| Crystal | Space group | System | Functional | E_vac − EF [eV] |
|---|---|---|---|---|
| Cs1 Ga2 Ni2 | I4/mmm | (103)-oriented surface | ML-r²SCAN | 2.88 |
| Ca1 Co2 La4 | C2/m | (11-2)-oriented surface | ML-r²SCAN | 2.76 |